## tantalum titanium bismuth antimonide (TaTiBiSb4) [Pmmm]
ML-r²SCAN results
Drude plasma frequency calculated with r2SCAN: 3.14 eV

## manganese chromium silver phosphide (Mn2Cr2AgP) [P-62m]
ML-r²SCAN results
plasma frequency: 2.28 eV

## (10-10) Ho2O2Te surface [P-3m1]
ML-r²SCAN results
E_surf: 0.78 J/m²

## amorphous Ti oxynitride with 20% N
ML-r²SCAN+rVV10 results
remark: a learned potential made the glass
Young's modulus of elasticity: 148 GPa

## silver indium tungsten oxide (AgInW2O8) [P2/c], H_i defect, in the growth regime where the defect forms most readily
ML-r²SCAN with HSE06 band edges results
remark: further charges may be stable
formation energy (EF = Eg/2): 0.87 eV

## (0001) Cs2SO3 surface [P-3m1]
ML-r²SCAN results
ionization energy: 3.65 eV

## melt-quenched amorphous Ga–As–Se (48 at.% Ga, 24 at.% As and 28 at.% Se)
ML-r²SCAN results
remark: a learned potential made the glass
DC dielectric constant: 15.5

## melt-quenched amorphous GaNbOx (Ga:Nb = 89:11)
ML-r²SCAN+rVV10 results
remark: a learned potential made the glass
density ρ: 5.13 g/cc